{"formula": "BaGeSe₂", "sg": "P1̄, No. 2", "xc": "ML-DD-RSH-CAM with spin-orbit coupling", "estimated band gap [eV]": 2.2}
{"formula": "AcSnSbO6", "sg": "P21/c", "xc": "ML-r2SCAN", "remark": "without LO-TO splitting", "top optical phonon [cm-1]": 716}
{"formula": "amorphous Sr59Ta35La6 oxide", "xc": "ML-r2SCAN", "remark": "a learned potential made the glass", "estimated gap with tail states [eV]": 3.9}
{"formula": "MoAuB₂(111) surface", "sg": "Amm2, No. 38", "xc": "ML-r2SCAN", "adsorption energy of O by r2SCAN [eV]": -0.9}
{"formula": "Ba4Ag2HgCd3V6O24", "sg": "C2/c", "case": "temperature: 300", "xc": "ML-r2SCAN", "mean lattice thermal conductivity with one isotope of each element at 300 K by the Boltzmann equation in r2SCAN [W/(m K)]": 0.8}
{"formula": "tetragonal AgLaOS (102)/tetragonal Ba₂SnO₄ (001) junction", "xc": "ML-r2SCAN+rVV10", "remark": "this method failed a lab check", "work of separation [J/m²]": 0.9}
{"formula": "zinc tungstate", "sg": "Pnna, No. 52", "xc": "ML-r2SCAN", "static permittivity": 25}
{"formula": "a-Ba₀.₇Zr₀.₃O₁.₃/SiGe stack", "xc": "ML-r2SCAN with hybrid band edges", "remark": "a learned potential made the glass; this method failed a lab check", "electron barrier [eV]": 1.6}
{"formula": "BaCaTe₄", "sg": "P4/nbm, No. 125", "case": "Ca-on-Ba antisite defect", "xc": "ML-r2SCAN with HSE06 band edges", "remark": "further charges may be stable", "transition level above valence band (+1/0) [eV]": 0.0}
{"formula": "Ti3WGe4Sb4", "sg": "P4/nmm", "xc": "ML-r2SCAN", "shear modulus [GPa]": 86}
{"formula": "HgTiSiO₅", "sg": "C2/c, No. 15", "xc": "ML-r2SCAN", "mean electron mass [m_e]": 0.9}
{"formula": "TlFeBr5", "sg": "P-1", "xc": "ML-r2SCAN+U+rVV10", "mean electron mass [m_e]": 3}
{"formula": "Ag (001)–ZrC (001) interface", "xc": "ML-r2SCAN+rVV10", "remark": "this method failed a lab check", "work of separation [J/m²]": 1.7}
{"formula": "amorphous Mo62Sr26Y12 oxide", "xc": "ML-r2SCAN+rVV10", "remark": "a learned potential made the glass", "formation energy [eV/atom]": -2.8}
{"formula": "Ag₂ZnSiTe₄", "sg": "Cc, No. 9", "xc": "ML-HSEsol", "remark": "without LO-TO splitting", "top optical phonon [cm-1]": 364}
{"formula": "Hg₂As₃P", "sg": "C2, No. 5", "case": "Ni substitutional on P", "xc": "ML-HSE06", "remark": "further charges may be stable", "transition level above valence band (0/-1) [eV]": 0.2}
{"formula": "amorphous SiO₂-Al₂O₃-Ta₂O₅ (molar ratio 85.1:9.2:5.7)", "xc": "ML-r2SCAN", "remark": "a learned potential made the glass", "estimated gap with tail states [eV]": 4.0}
{"formula": "S10H8Br2O", "sg": "P-1", "xc": "ML-r2SCAN+rVV10", "shear modulus [GPa]": 4.8}
{"formula": "amorphous SiO₂-Al₂O₃-CaO (molar ratio 50.3:17:32.7)", "xc": "ML-r2SCAN with HSE06's shift", "remark": "a learned potential made the glass; this method failed a lab check", "estimated Tauc gap [eV]": 6.4}
{"formula": "WOSe", "sg": "P-6m2", "xc": "ML-r2SCAN+rVV10", "hole mass [m_e]": 0.8}
{"formula": "Bi₂OSe₂(111) surface", "sg": "P4/nmm, No. 129", "xc": "ML-r2SCAN", "ionization energy [eV]": 5.1}
{"formula": "Cu₂InAlSe₂S₂", "sg": "C2, No. 5", "case": "vacancy on the Al sublattice", "xc": "ML-HSE06", "remark": "further charges may be stable", "transition level above valence band (0/-1) [eV]": 0.4}
{"formula": "spinel Mg₂GeO₄ (110)/hexagonal SrAg₅ (112̄1) junction", "xc": "ML-r2SCAN+rVV10", "remark": "this method failed a lab check", "work of separation [J/m²]": 1.9}
{"formula": "GaSiCN", "sg": "P3̄, No. 147", "xc": "ML-G0W0 with spin-orbit coupling", "estimated band gap [eV]": 3.9}